Predictions of a model fitted to DFT for real and hypothetical materials.

compound & symmetry & functional & remark & estimated band gap [eV] \\
\hline
Rb$_2$CN$_2$ & Immm & ML-HSE06 & - & 3.8 \\
Ba8U4As4C9O3 & Immm & ML-HSE06 & - & 0.1 \\
SeCrO$_6$ & P2$_1$2$_1$2$_1$ & ML-HSE06 & - & 3.5 \\
NaSrHgBi & F$\bar{4}$3m & ML-HSE06 & - & 0.6 \\
Mn$_3$(TeO$_3$)$_2$F$_2$ & C2/m & ML-HSE06 & - & 3.7 \\
La$_2$Ti$_2$CdPt$_2$O$_{12}$ & Pbcn & ML-HSE06 & - & 3.1 \\
Mg$_2$Zn$_5$O$_7$ & P2$_1$ & ML-HSE06 & - & 3.3 \\
NiMn$_2$FeN$_4$ & I$\bar{4}$ & ML-HSE06 & - & 0.0 \\
BaZrF$_6$ & Fm$\bar{3}$m & ML-HSE06 & - & 9.2 \\
GdAl$_{22}$O$_{34}$ & P$\bar{1}$ & ML-HSE06 & - & 1.2 \\
Cs$_2$TlMoI$_6$ & Pbcm & ML-HSE06 & - & 2.5 \\
HfXe$_{15}$C$_{16}$H$_{16}$O$_{48}$F$_{32}$ & Cm & ML-HSE06 & - & 3.7 \\
SnTe2 & I-42d & ML-GW (G0W0 from r2SCAN) & - & 1.3 \\
Sr$_2$NiAs$_3$ & P6/mmm & ML-HSE06 & - & 0.0 \\
BaAg$_2$MnGe$_2$O$_8$ & P$\bar{3}$ & ML-HSE06 & - & 2.7 \\
Sn$_7$H$_{11}$NdN$_{10}$O$_6$ & I2$_1$2$_1$2$_1$ & ML-HSE06 & 4f levels left out & 3.0 \\